HLi2O4V [P2_1, no. 4], (20-1) slab, from the bulk band edges; ML-r2SCAN; ionization energy 7.51 eV
Na2Mn3Tl4O6 [I4], (100) surface, from the bulk band edges; ML-HSE06; ionization energy 4.00 eV
CaO6Ta2 [P4_2/mnm, no. 136], (110) slab, from the bulk band edges; ML-r2SCAN; ionization energy 7.40 eV
As3Cd2O16PV2 [Pm, no. 6], (012) slab, from the bulk band edges; ML-r2SCAN+U; ionization energy 8.04 eV
Ga2SiS [I-42d], (101) surface, from the bulk band edges; ML-HSE06; ionization energy 5.29 eV
GeO6Sr2Tc [Fm-3m, no. 225], (111) slab, from the bulk band edges; ML-r2SCAN; ionization energy 4.02 eV
Cl4H3K [R-3c, no. 167], (01-12) slab, from the bulk band edges; ML-HSE06; ionization energy 8.31 eV
C8H6ClF3N2O4 [P-1, no. 2], (021) slab, from the bulk band edges; ML-HSE06; ionization energy 7.18 eV
AgPdBiF6 [P42nm], (110) surface, from the bulk band edges; ML-r2SCAN; ionization energy 6.54 eV
In2SbP [I-42d], (110) surface, from the bulk band edges; ML-HSE06; ionization energy 5.13 eV
Ac6O12W [R-3, no. 148], (01-12) slab, from the bulk band edges; ML-r2SCAN; ionization energy 4.18 eV
MgCrO4 [Cmcm], (112) surface, from the bulk band edges; ML-HSE06; ionization energy 9.14 eV
AsK2P2 [Fddd, no. 70], (111) slab, from the bulk band edges; ML-HSE06; ionization energy 2.92 eV
F2Sr2Te [I4/mmm, no. 139], (101) slab, from the bulk band edges; ML-r2SCAN+rVV10; ionization energy 3.70 eV
Ag2I4MoO14 [C2/c, no. 15], (010) slab, from the bulk band edges; ML-HSE06; ionization energy 7.14 eV
BaAl2O4 [R-3c], (11-23) surface, from the bulk band edges; ML-r2SCAN; ionization energy 6.29 eV
As2S10SiY4Zn5 [Pmc2_1, no. 26], (111) slab, from the bulk band edges; ML-HSE06; ionization energy 5.51 eV
alumotantite (AlO4Ta), (311) slab, from the bulk band edges; ML-r2SCAN; ionization energy 8.02 eV
CrO7P2Ra [P-1, no. 2], (010) slab, from the bulk band edges; ML-r2SCAN+U; ionization energy 4.59 eV
O3PdS [C2/m, no. 12], (11-2) slab, from the bulk band edges; ML-r2SCAN; ionization energy 6.29 eV
Ca2O4Pb [Pnma, no. 62], (100) slab, from the bulk band edges; ML-r2SCAN; ionization energy 4.91 eV
AsBaLaO [P4/nmm, no. 129], (100) slab, from the bulk band edges; ML-r2SCAN; ionization energy 2.92 eV
La2O6Se [C2/c, no. 15], (010) slab, from the bulk band edges; ML-HSE06; ionization energy 7.50 eV
KLaO2 [R-3m, no. 166], (10-14) slab, from the bulk band edges; ML-r2SCAN+rVV10; ionization energy 4.09 eV